# Predictions of a model fitted to DFT for known or invented materials (not first-principles results)

With ML-HSE06+SOC, we obtain for an Al0.6875Ga0.3125As0.75P0.25/GaAsSb (50% Sb) heterostructure (substrate: InAs(110)) (remark: this method failed a lab check) a ΔE_c (second layer relative to the first layer) of -0.20 eV.
With ML-HSE06+SOC, we obtain for AlAs0.6875P0.3125/Zn0.25Cd0.1875Mg0.5625S0.375Se0.625 on InAs(001) (remark: this method failed a lab check) a ΔE_c (second layer relative to the first layer) of 0.17 eV.
With ML-HSE06+SOC, we obtain for a GaAsSb (81.25% Sb)/In0.375Ga0.625As0.4375Sb0.5625 heterostructure (substrate: GaSb(001)) (remark: this method failed a lab check) a ΔE_c (second layer relative to the first layer) of -0.24 eV.
With ML-HSE06+SOC, we obtain for a Cd0.75Mg0.25S0.4375Se0.5625/InGaAs (68.75% In) heterostructure (substrate: InP(001)) (remark: this method failed a lab check) a ΔE_c (second layer relative to the first layer) of -0.36 eV.